Output of a DFT surrogate for possibly hypothetical materials (not first-principles results).

Calculations on interstitial H in MgZrN2 in R-3m with ML-r2SCAN with HSE06 band edges (remark: further charges may be stable) yield a transition level above valence band (+1/0) of 2.02 eV. With ML-DD-RSH-CAM, we obtain for a H monovacancy in triclinic C4H32Ca3O26P2 in No. 2 (remark: further charges may be stable) a transition level above valence band (+1/0) of 2.72 eV. With ML-HSE06, we obtain for F on O's site in SnSi2O6 in C2/c (remark: further charges may be stable) a transition level above valence band (+1/0) of 4.31 eV. Calculations on Sb substituting for Si in orthorhombic SiO2 in No. 60 with ML-HSE06 (remark: further charges may be stable) yield a transition level above valence band (+1/0) of 4.95 eV. Calculations on Cl substituting for O in monoclinic ZrPO4 in No. 8 with ML-HSE06 (remark: further charges may be stable) yield a transition level above valence band (+1/0) of 3.51 eV. With ML-DD-RSH-CAM, we obtain for Pr on Ba's site in BaBiSbO6 in P-31c (remark: further charges may be stable; 4f levels left out) a transition level above valence band (+1/0) of 4.33 eV. With ML-DD-RSH-CAM, we obtain for P substituting for Ge in cubic TiPtGe in No. 216 (remark: further charges may be stable) a transition level above valence band (+1/0) of 1.49 eV. With ML-r2SCAN+rVV10 with HSE06 band edges, we obtain for Nd substituting for Cd in tetragonal Cd4TeSeS2 in No. 121 (remark: further charges may be stable; 4f levels left out) a transition level above valence band (+1/0) of 1.58 eV. With ML-r2SCAN+rVV10 with HSE06 band edges, we obtain for Si substituting for Al in monoclinic K3Al2As3 in No. 11 (remark: further charges may be stable) a transition level above valence band (+1/0) of 1.58 eV. With ML-r2SCAN with HSE06 band edges, we obtain for I substituting for S in rhombohedral RbPt2S3 in No. 166 (remark: further charges may be stable) a transition level above valence band (+1/0) of 1.31 eV. With ML-HSE06, we obtain for Ho on Mg's site in Mg2TeSe in P3m1 (remark: further charges may be stable; 4f levels left out) a transition level above valence band (+1/0) of 2.57 eV. Calculations on interstitial P in cubic Ga4AsP3 in No. 215 with ML-HSE06 (remark: further charges may be stable) yield a transition level above valence band (+1/0) of 0.84 eV. With ML-r2SCAN with HSE06 band edges, we obtain for F substituting for O in triclinic La4Zr3O12 in No. 1 (remark: further charges may be stable) a transition level above valence band (+1/0) of 4.63 eV. With ML-HSE06, we obtain for interstitial S in CsPrS2 in P63/mmc (remark: further charges may be stable; 4f levels left out) a transition level above valence band (+1/0) of 0.55 eV. Calculations on Al substituting for Be in tetragonal BeZnSi2P4 in No. 82 with ML-r2SCAN with HSE06 band edges (remark: further charges may be stable) yield a transition level above valence band (+1/0) of 1.93 eV. Calculations on a N monovacancy in monoclinic InAl3N4 in No. 6 with ML-HSE06 (remark: further charges may be stable) yield a transition level above valence band (+1/0) of 3.46 eV. Calculations on an As monovacancy in orthorhombic GaAs in No. 58 with ML-DD-RSH-CAM (remark: further charges may be stable) yield a transition level above valence band (+1/0) of 0.80 eV. Calculations on In substituting for Cd in monoclinic Cu2CdSnTe3S in No. 8 with ML-r2SCAN+rVV10 with HSE06 band edges (remark: further charges may be stable) yield a transition level above valence band (+1/0) of 0.67 eV. Calculations on Nb substituting for Ti in monoclinic Li11TiSb5 in No. 8 with ML-HSE06 (remark: further charges may be stable) yield a transition level above valence band (+1/0) of 0.38 eV. Calculations on P vacancy in RuP4 in P-1 with ML-HSE06 (remark: further charges may be stable) yield a transition level above valence band (+1/0) of 0.76 eV. With ML-HSE06, we obtain for F substituting for O in monoclinic ZrO2 in No. 14 (remark: further charges may be stable) a transition level above valence band (+1/0) of 5.02 eV. Calculations on a P antisite on the In site in triclinic In7GaP8 in No. 2 with ML-r2SCAN with HSE06 band edges (remark: further charges may be stable) yield a transition level above valence band (+1/0) of 1.12 eV. Calculations on N substituting for S in trigonal Y2O2S in No. 164 with ML-r2SCAN with HSE06 band edges (remark: further charges may be stable) yield a transition level above valence band (+1/0) of 0.87 eV. Calculations on a Lu antisite on the Ga site in triclinic Lu25GaO39 in No. 1 with ML-DD-RSH-CAM (remark: further charges may be stable) yield a transition level above valence band (+1/0) of 1.34 eV.